# Predictions of a model fitted to DFT for possibly hypothetical materials (not calculations)

With an ML model of the study of adsorption in HSE06+D4 (starting from r²SCAN's structures), we obtain for the (102) Sr5AgZn4 surface (#123) an OH adsorption energy (HSE06+D4) of -1.9 eV.

Calculations on the (10-1) surface of SrAl10Ge9N3 (Cm) with ML-r2SCAN meta-GGA yield a Cl adsorption energy (r2SCAN) of -2.0 eV.

Calculations on the (001) Fe8Ag10Rh4Au5 surface (#47) with ML-RPBE yield a RPBE adsorption energy of OH of 0.8 eV.

With ML-RPBE, we obtain for the (112) surface of FeCuSi2 (P4/mmm) a RPBE ΔE_ads(*H) of -0.1 eV.

Calculations on the (103) HfTi4N4 surface (#107) with ML-r2SCAN meta-GGA yield a H adsorption energy (r2SCAN) of -0.9 eV.

Calculations on the (100) surface of ErHf3C4 (Pm-3m) with ML-RPBE yield a RPBE adsorption energy of COOH of -1.1 eV.

Calculations on the (101) surface of FePt (P4/mmm) with ML-r2SCAN meta-GGA yield a r2SCAN-calculated adsorption energy E_ads for CH3 of 0.5 eV.

With ML-BEEF-vdW, on RPBE's structures, we obtain for the (10-1) NpZrS3 surface (#12) an E_ads(N) from BEEF-vdW of 0.2 eV.

Calculations on the (010) surface of Co4Sn3Te5 (Pca21) with ML-RPBE yield a RPBE ΔE_ads(*H) of -0.2 eV.

With an ML model of the study of adsorption in HSE06 (starting from r²SCAN's structures), we obtain for the (110) Zn15S4 surface (#220) a ΔE_O* (HSE06) of 0.3 eV.

With ML-RPBE, we obtain for the (10-12) Sr4GeBi3 surface (#194) a RPBE adsorption energy of CO of -0.5 eV.

With an ML model of the study of adsorption in HSE06+D4 (starting from r²SCAN's structures), we obtain for the (0001) MoPd3 surface (#194) a HSE06-D4 Ead of H of -0.8 eV.

With ML-RPBE, we obtain for the (001) Y2ZrAs3 surface (#139) a RPBE ΔE_ads(*N) of 0.6 eV.

Calculations on the (100) surface of Ni11OsSi4 (P1) with ML-RPBE yield a RPBE ΔE_ads(*O) of 0.2 eV.

Calculations on the (001) NaLaAl4Si4 surface (#12) with an ML model of the study of adsorption in HSE06 (starting from r²SCAN's structures) yield a ΔE_Cl* (HSE06) of -1.3 eV.

Calculations on the (0001) Pd5In surface (#189) with ML-RPBE yield a RPBE ΔE_ads(*O) of 1.4 eV.